1. C₈H₄FP₃O₃ (space group P1̄, triclinic): ML-r2SCAN+rVV10 shifted to the HSE06 gap birefringence at 589 nm 0.4
2. CuTa₂(As₂O₇)₃ (space group P2₁/c, monoclinic): ML-r2SCAN shifted to the HSE06 gap birefringence at 589 nm 0.03